# ML estimates for real and hypothetical materials (not calculations)

Within ML-r2SCAN meta-GGA, the (111) surface plane of Nb$_{5}$GeB$_{2}$ (space group Cmcm) is found to have an E$_{vac}$ − E$_{F}$ of 4.09 eV. Within ML-r2SCAN+rVV10, the TaSi$_{2}$ (0001)/Ni (111) interface (remark: this method failed a lab check) is found to have a W$_{sep}$ of 4.94 J/m^2. Within ML-r2SCAN meta-GGA, Nb$_{2}$Ni$_{9}$IrPt$_{7}$ (space group Pmma) is found to have a bare plasma frequency ω$_{pl}$ of 3.10 eV. Cs$_{2}$Ti$_{3}$Te$_{3}$As$_{2}$O$_{20}$ (space group Cm) was studied in ML-r2SCAN meta-GGA, where its CBM effective mass equals 2.67 m_e. A neutral Se-site vacancy in MgAu$_{2}$Se$_{4}$ (space group I$\bar{4}$) (in the selenium-rich limit) was studied in ML-r2SCAN meta-GGA, where its E$_{form}$ equals 1.40 eV. Within ML-r2SCAN with HSE06's shift, amorphous Nb61Ge39 oxide (remark: a learned potential made the glass; this method failed a lab check) is found to have an estimated Tauc gap of 4.47 eV. the Al (111)/CaWO$_{4}$ (001) contact was studied in ML-r2SCAN+rVV10 with HSE06 band edges (remark: this method failed a lab check), where its n-SBH equals 0.60 eV. Mg$_{3}$Ti$_{7}$TeO$_{19}$ (space group Pc) was studied in ML-r2SCAN meta-GGA, where its hole effective mass equals 8.7 m_e. Within ML-r2SCAN meta-GGA, CaTeO4 (space group I41/a) is found to have a hole effective mass of 6.6 m_e. C14H28N2O4 (space group P-1) (at 300 K) was studied in ML-r2SCAN meta-GGA, where its lattice contribution to thermal conductivity in the isotopically pure limit equals 1.83 W m⁻¹ K⁻¹. Within ML-r2SCAN+rVV10, Ra$_{8}$Sr$_{4}$Te$_{3}$Se$_{6}$S$_{3}$ (space group Imma) is found to have a hole effective mass of 1.06 m_e. a (001)-oriented Ca2CoWO6 surface (space group C2/m, #12) (from the bulk band edges) was studied in ML-r2SCAN meta-GGA, where its E$_{vac}$ − E$_{VBM}$ equals 3.86 eV.